Machine-learning estimates, not calculations

With ML-estimated r2SCAN+rVV10, we obtain for Ba2OTe (001) [P4/nmm]/AgLaOS (001) [P4/nmm] a work of separation of 0.91 J m-2.